* ZrCr2 on Ge(001): ML-r2SCAN with HSE06 band edges (remark: this method failed a lab check) Schottky barrier height for electrons 0.45 eV
* Se39Te26Ge19Sb16 glass: ML-r2SCAN+rVV10 (remark: a learned potential made the glass) volumetric mass density 5.01 g/cm³